* La3MgPb2 (P4/mmm): ML-r2SCAN plasma energy ħω_p 2.68 eV
* TiNb$_4$ (#12): ML-r2SCAN estimated energy band gap 0.00 eV
* Hf8Sn (P-6m2), (11-20) surface: ML-r2SCAN vacuum work function 3.60 eV
* a-SiAlON (26.1 at.% Si, 14.7 at.% Al, 29 at.% O and 30.2 at.% N): ML-r²SCAN+rVV10 (remark: a learned potential made the glass) density 2.92 g/cm^3
* HfMnZn2BiRh3 (Fm-3m): ML-r2SCAN electrical resistivity at 300 K 40.3 μΩ cm
* ScMg$_6$Ag (#187), (20$\bar{2}$1) surface: ML-r2SCAN vacuum work function 3.67 eV
* a-ZrLaON (34.3 at.% Zr, 1.8 at.% La, 49.2 at.% O and 14.7 at.% N): ML-r²SCAN+rVV10 (remark: a learned potential made the glass) density 5.60 g/cm^3
* Ba$_{12}$CaO$_6$(O$_2$)$_7$ (#107): ML-r2SCAN G 35.5 GPa
* cobalt aluminide (110)/titanium nitride (110) interface: ML-r²SCAN+rVV10 (remark: this method failed a lab check) interfacial work of separation 3.15 J m⁻²
* CuNi2Co3S8 (R3m): ML-r2SCAN K$_0$ 117 GPa
* bertrandite (Be$_4$Si$_2$O$_7$(OH)$_2$): ML-r2SCAN (remark: without LO-TO splitting) highest optical phonon frequency at Γ 3655 cm^-1
* Li$_3$Ni$_5$OF$_{11}$ (#1): ML-r²SCAN+U electron effective mass 15.9 m_0
* amorphous As27Sb8Se37Te28: ML-r²SCAN+D3 (remark: a learned potential made the glass) form. energy 0.01 eV atom⁻¹
* Sc$_2$AuZn$_3$ (#69), (111) surface: ML-r2SCAN γ$_{surf}$ 1.30 J m⁻²
* barium(110)/osmium diboride (110) interface: ML-r²SCAN+rVV10 (remark: this method failed a lab check) interfacial work of separation 2.44 J m⁻²
* In$_6$SnF$_{12}$ (#14), fluorine self-interstitial, in the growth that favours it most: ML-r²SCAN with HSE06 band edges (remark: further charges may be stable) formation energy for E$_F$ in the middle of the band gap 0.12 eV